Calculated results with some random noise added

1. Ge, oxygen–sulfur defect pair (O_i–S_Ge): approximate DFT-HSE06 binding energy (energy cost of separating the pair) for p-type limit, EF = Ev 0.35 eV